Approximate values from a learned model (not calculations)

With ML-r²SCAN, we obtain for tetragonal O2 Pt1 Ta1 (space group No. 123) a r.m.s. Fermi speed of 7.48 ×10⁵ m/s.
Calculations on tetragonal Dy7 Ge3 Nb14 (space group No. 121) with ML-r²SCAN yield a r.m.s. Fermi speed of 1.81 ×10⁵ m/s.
Calculations on monoclinic Hf2 Rh6 Zn1 (space group No. 12) with ML-r²SCAN yield a r.m.s. Fermi speed of 3.00 ×10⁵ m/s.
With ML-r²SCAN, we obtain for rhombohedral Au8 Ca3 Rh1 (space group No. 160) a r.m.s. Fermi speed of 5.14 ×10⁵ m/s.
With ML-r²SCAN, we obtain for cubic Co1 Cr1 Mn2 (space group No. 225) a r.m.s. Fermi speed of 4.60 ×10⁵ m/s.
With ML-r²SCAN, we obtain for Ni5Zn4Sn (space group P4/mmm) a r.m.s. Fermi speed of 5.44 ×10⁵ m/s.
Calculations on tetragonal Ba1 Br1 Co1 Mg12 Ni4 (space group No. 139) with ML-r²SCAN yield a r.m.s. Fermi speed of 3.24 ×10⁵ m/s.
Calculations on rhombohedral ordered Ba0.75Ca0.25Pt2 (space group No. 160) with ML-r²SCAN yield a r.m.s. Fermi speed of 4.34 ×10⁵ m/s.
Calculations on orthorhombic Cu2 Hf1 In3 (space group No. 65) with ML-r²SCAN yield a r.m.s. Fermi speed of 7.39 ×10⁵ m/s.
Calculations on cubic Ga3 Rh1 V1 (space group No. 221) with ML-r²SCAN yield a r.m.s. Fermi speed of 4.21 ×10⁵ m/s.
Calculations on tetragonal Al2 Cr1 Ni9 (space group No. 123) with ML-r²SCAN yield a r.m.s. Fermi speed of 1.98 ×10⁵ m/s.
With ML-r²SCAN, we obtain for hexagonal Fe1 Mn1 Mo1 Pd6 Zr1 (space group No. 187) a r.m.s. Fermi speed of 3.15 ×10⁵ m/s.